TaCo2Sn3IrRh2 (space group Fmmm)
functional: ML-r²SCAN
transverse elastic wave velocity vt: 2.38 km s⁻¹